ML-DFT (r2SCAN) gives Sr2Ni3InAs4 (P-4m2) a √⟨v_F²⟩ of 3.85 ×10⁵ m/s.